## largely disordered La₃Ru/a-ZrO₂ stack, with 4.5 interfacial O atoms per nm²
ML-r2SCAN meta-GGA results
remark: a learned potential made the glass; this method failed a lab check
effective work function of the metal on the dielectric: 3.43 eV